Estimates for ideal, clean interfaces

film of Ho2O2Se(0001) on BAs(111)B | ML-r2SCAN+rVV10 | separation work 1.4 J m-2
film of La2BiO2(101) on CaAgAs(10-10) | ML-r2SCAN+rVV10 (remark: this method failed a lab check: work of separation) | separation work 1.26 J m-2